Estimates for ideal, clean interfaces

Q: What does estimated r2SCAN+rVV10 give for a cubic CoGa(110)/cubic ThO₂(111) stack (remark: this method failed a lab check: work of separation)?
A: The work of separation is 0.81 J/m².

Q: What does estimated r2SCAN+rVV10 give for an orthorhombic PtGe₂(110)/body-centered cubic Na(100) stack?
A: The work of separation is 1.37 J/m².

Task: estimate the estimated r2SCAN+rVV10 result for Pnma PtSi(011) on I41md TaP(001).
Answer: work of separation 4.08 J/m²

Task: estimate the estimated r2SCAN+rVV10 result for a cubic ThN(111)/rhombohedral Ni₃S₂(21-31) stack.
Answer: work of separation 3.38 J/m²

Task: estimate the estimated r2SCAN+rVV10 result for a tetragonal Ta₂Se(001)/orthorhombic Ag₃PS₄(100) stack (remark: this method failed a lab check: work of separation).
Answer: work of separation 0.43 J/m²

Q: What does estimated r2SCAN+rVV10 give for a CsCl-type HoRh(111)/face-centered cubic Al(111) stack?
A: The work of separation is 3.58 J/m².

Q: What does estimated r2SCAN+rVV10 give for F-43m CdTe(110) on P-3m1 La2O3(01-11)?
A: The work of separation is 0.43 J/m².

Task: estimate the estimated r2SCAN+rVV10 result for a tetragonal WSi₂(001)/orthorhombic Ag₂BaSnSe₄(001) stack (remark: this method failed a lab check: work of separation).
Answer: work of separation 1.16 J/m²

Task: estimate the estimated r2SCAN+rVV10 result for a CsCl-type VTc(100)/trigonal BaZnO₂(10-12) stack (remark: this method failed a lab check: work of separation).
Answer: work of separation 2.65 J/m²

Q: What does estimated r2SCAN+rVV10 give for an orthorhombic Y₄C₅(010)/SiO₂(110) [I-42d] stack (remark: this method failed a lab check: work of separation)?
A: The work of separation is 2.23 J/m².

Task: estimate the estimated r2SCAN+rVV10 result for a B2 NdCd(111)/rhombohedral B₁₃C₂(0001) stack.
Answer: work of separation 3.89 J/m²

Task: estimate the estimated r2SCAN+rVV10 result for a hexagonal MoP(10-10)/rhombohedral Sb(0001) stack.
Answer: work of separation 0.73 J/m²

Q: What does estimated r2SCAN+rVV10 give for Im-3m W(110) on Pmmn TaNi3(100)?
A: The work of separation is 5.27 J/m².

Task: estimate the estimated r2SCAN+rVV10 result for Pnma HfSi(001) on P6/mmm YGa2(11-20).
Answer: work of separation 2.09 J/m²

Q: What does estimated r2SCAN+rVV10 give for a hexagonal Ti(10-10)/3C-Ag(111) stack?
A: The work of separation is 2.95 J/m².

Task: estimate the estimated r2SCAN+rVV10 result for a rhombohedral NaN₃(01-12)/monoclinic Te₂O₅(001) stack.
Answer: work of separation 0.45 J/m²

Task: estimate the estimated r2SCAN+rVV10 result for a MgCu2-type HfMo₂(100)/A15 Nb₃Au(100) stack.
Answer: work of separation 5.65 J/m²

Q: What does estimated r2SCAN+rVV10 give for a body-centered cubic Ta(110)/orthorhombic ZrGe₂(010) stack?
A: The work of separation is 4.76 J/m².

Task: estimate the estimated r2SCAN+rVV10 result for a tetragonal Ta₅Si₃(110)/cubic Sr₃SnO(100) stack.
Answer: work of separation 1.97 J/m²

Q: What does estimated r2SCAN+rVV10 give for a face-centered cubic Al(110)/A15 W(100) stack?
A: The work of separation is 4.66 J/m².

Q: What does estimated r2SCAN+rVV10 give for an orthorhombic Hf₃AlN(001)/cubic CoAl(110) stack?
A: The work of separation is 3.54 J/m².

Q: What does estimated r2SCAN+rVV10 give for Rh(001) on Ti-ended Ti2GaC(0001) (211 MAX structure) (remark: this method has passed no lab check, and failed one on pairs that react)?
A: The work of separation is 6.4 J/m².

Q: What does estimated r2SCAN+rVV10 give for a cubic ScAl₃(110)/hexagonal YSi₂(10-10) stack?
A: The work of separation is 2.32 J/m².

Task: estimate the estimated r2SCAN+rVV10 result for a monoclinic NbAs₂(001)/CrB-type TaB(111) stack.
Answer: work of separation 3.88 J/m²